Formula; Space group; Method; Average interband dielectric loss factor ε″ over the 800–2500 nm band
Hf2Ti4NbSi5; P4mm; ML-r2SCAN; 34.4
HfZrCr2Si2; I4mm; ML-r2SCAN; 28.9
CoGaGe3MgW4; No. 123; ML-r2SCAN; 28.8
La3Ni4Zn4; No. 71; ML-r2SCAN; 47.0
La3N4Zr; No. 15; ML-r2SCAN; 2.9
AgNi2Sc; No. 123; ML-r2SCAN; 29.9
Sr2Hf6As; C2/m; ML-r2SCAN; 30.4
Hf7Zn24Zr; No. 82; ML-r2SCAN; 44.2